These calculated values have been blurred a little, so none is exact.

For Ti migration by the vacancy mechanism in AlAs (F-43m, zinc-blende, on Al's site, paired with a vacancy of Al, charge -2), the approximate HSE barrier to long-range migration in three dimensions is 1.9 eV.
Approximate r²SCAN predicts the segregation energy from bulk In0.5Al0.5P for an interfacial Mg impurity occupying the Al, Ga or In site in the In0.5Al0.5P-on-In0.5Ga0.5P(001) heterostructure (0.78×10¹⁴ per cm²) to be about -0.14 eV.
For reference, the approximate HSE transition level (+7/+6) above Ev for a nitrogen-on-oxygen substitution paired with a missing oxygen atom in hafnon (HfSiO4) (remark: the host may rearrange around N_O–v_O(+7); N_O–v_O(+7) may not be converged; the host may rearrange around N_O–v_O(+6); N_O–v_O(+6) may not be converged) is -0.1 eV.
Modelling Pd(i) diffusion in zinc-blende AlAs (charge state 0) (remark: The lowest form's or the saddle's largest moves, in the smaller cell and then in HSE06, add up to over 0.8 Å, so HSE06's value is less sure) with approximate r²SCAN, one finds that the barrier to long-range migration in three dimensions is 0.13 eV.
